PdCo2La4 (space group I-42d) was studied in ML-r2SCAN meta-GGA, where its plasma frequency equals 1.52 eV.
Pb (111)/BaF2 (110) was studied in ML-r2SCAN+rVV10 with HSE06 band edges, where its Φ_Bn equals 3.76 eV.
Within ML-r2SCAN+rVV10 with HSE06 band edges, tetragonal NdOCl (001) on a tetragonal CuInS2 (110) substrate (remark: 4f levels left out) is found to have a VBM of NdOCl relative to CuInS2 of -2.43 eV.
amorphous Hf₀.₆₈Zr₀.₂₄Y₀.₀₈OxNy (N/(N+O) = 0.47) was studied in ML-r2SCAN+rVV10 (remark: a learned potential made the glass), where its gravimetric density equals 8.57 g/cm3.
Within ML-r2SCAN+rVV10, Cu3Au (111)/PbF2 (110) (remark: this method failed a lab check) is found to have a work of separation (WoS) of 0.53 J/m².
Within ML-r2SCAN meta-GGA, rhenium mononitride (space group P6_3/mmc) is found to have a bulk modulus of 367 GPa.
Within ML-r2SCAN meta-GGA, ZnAu3La3 (space group C2/m) is found to have a modulus of rigidity (G) of 15.1 GPa.
Within ML-HSE06 + spin-orbit coupling, the junction between InxAl1−xAs (x = 0.1875) and InxGa1−xAs (x = 0.125) (substrate: In0.75Ga0.25P(001)) (remark: this method failed a lab check) is found to have a VBM of In0.1875Al0.8125As relative to In0.125Ga0.875As of -0.48 eV.